Machine-learning estimates, not calculations

I4/mmm Gd2BiO2(001) on R3m MoS2(0001) | estimated r2SCAN+rVV10 (remark: this method failed a lab check: work of separation) | work of separation: 2.22 J/m2
P42/mnm ZnF2(101) on Pbcn AlTaO4(001) | estimated r2SCAN+rVV10 | work of separation: 2.16 J/m2
orthorhombic TiGe2 (111) on top of orthorhombic Si2N2O (110) | estimated r2SCAN+rVV10 (remark: this method failed a lab check: work of separation) | work of separation: 1.42 J/m2
cubic Pd (100) on top of hexagonal Re (10-10) | estimated r2SCAN+rVV10 | work of separation: 5.11 J/m2